Estimates, from a fitted model

# ML-estimated band gap [eV]; ML-estimated Debye temperature θ_D [K]; ML-estimated bulk modulus [gigapascals]
PbNi(CN)$_4$: 3.27 210 27.6
Ca$_2$AlTaO$_6$: 4.97 590 181
Ba$_2$Cd$_{0.5}$Zn$_{0.5}$S$_3$: 3.06 240 48.2
Be$_{0.3}$Zn$_{0.7}$Se: 3.35 310 72
Ba$_3$MgN$_2$O: 1.28 240 54
Fe(AsCS)$_2$: 1.76 250 23.1
Rb$_2$BaTa$_{1.9}$Ti$_{0.1}$Se$_{11}$: 1.48 150 19.6
Co$_{0.9}$Mn$_{0.1}$Cl$_2$ (R$\bar{3}$m, no. 166): 3.79 210 26.2